Estimates, from a fitted model

compound | ML-estimated resistivity [μΩ-cm]
Ge$_{0.95}$Sb$_{0.05}$Os$_{3}$B$_{2}$ is 84
MnScSi is 161
Tl(PdSe)2 is 107
Au$_{2}$TlP$_{1.7}$Si$_{0.3}$ is 78
Nd2AlSb3 is 86
GdBiAg is 91